Surrogate-model predictions

Calculations on interstitial C next to interstitial Li in wurtzite BeO [P63mc] with ML-DFT-HSE06 yield a binding energy for (C_{i}–Li_{i}) (q = -3) from C_{i} (q = -2) + Li_{i} (q = -1) (positive if bound) of 0.61 eV. Calculations on the tungsten-hydrogen pair (W_{Ge}–H_{i}) in diamond-cubic germanium with surrogate DFT-HSE06 yield a binding energy for (W_{Ge}–H_{i}) (q = +1) from W_{Ge} (q = +2) + H_{i} (q = -1) (positive if bound) of 1.58 eV. Calculations on Be on Ga's site next to Ge on Ga's site in zinc-blende GaAs [F-43m] with estimated DFT-HSE06 yield a binding energy for (Be_{Ga}–Ge_{Ga}) (q = 0) from Be_{Ga} (q = -1) + Ge_{Ga} (q = +1) (positive if bound) of 0.27 eV. With surrogate DFT-HSE06, we obtain for the barium-oxygen pair (Ba_{Si}–O_{N}) in beta-trisilicon tetranitride a binding energy for Fermi level at the conduction band minimum (positive if bound) of -0.8 eV. Calculations on the strontium-hydrogen pair (Sr_{C}–H_{i}) in 4H-carborundum with ML-DFT-HSE06 yield a binding energy for (Sr_{C}–H_{i}) (q = 0) from Sr_{C} (q = -1) + H_{i} (q = +1) (positive if bound) of 2.3 eV. With ML-predicted DFT-HSE06, we obtain for the lutetium-nickel pair (Lu_{Hf}–Ni_{i}) in hafnium(IV) oxide [Pca21, #29] a binding energy for neutral pair from neutral constituents (positive if bound) of 3.08 eV. With estimated DFT-HSE06, we obtain for the lutetium-phosphorus pair (Lu_{Si}–P_{Si}) in zinc-blende Si0.5Ge0.5 (ordered alloy structure) a binding energy for Fermi level at the valence band maximum (positive if bound) of 0.17 eV. With ML-predicted DFT-HSE06, we obtain for the strontium-oxygen pair (Sr_{Zr}–O_{i}) in monoclinic zirconium(IV) oxide a binding energy for neutral pair from neutral constituents (positive if bound) of 1.5 eV. Calculations on the arsenic-vacancy pair (As_{B}–V_{As}) in zinc-blende boron monoarsenide with ML-estimated DFT-HSE06 yield a binding energy for (As_{B}–V_{As}) (q = +1) from As_{B} (q = +1) + V_{As} (q = 0) (positive if bound) of 3.11 eV. Calculations on a vacancy of O next to interstitial Co in rutile TiO2 [P42/mnm] with ML-estimated DFT-HSE06 yield a binding energy for (V_{O}–Co_{i}) (q = +3) from V_{O} (q = +2) + Co_{i} (q = +1) (positive if bound) of 0.36 eV. Calculations on the beryllium-nitrogen pair (Be_{i}–N_{i}) in quartz (silicon(IV) oxide) [P3221, #154] with ML-predicted DFT-HSE06 yield a binding energy for Fermi level in the middle of the gap (positive if bound) of 4.28 eV. Calculations on S on O's site next to interstitial O in α-Al2O3 [R-3c] with ML-DFT-HSE06 yield a binding energy for (S_{O}–O_{i}) (q = +1) from S_{O} (q = +1) + O_{i} (q = 0) (positive if bound) of 1.6 eV.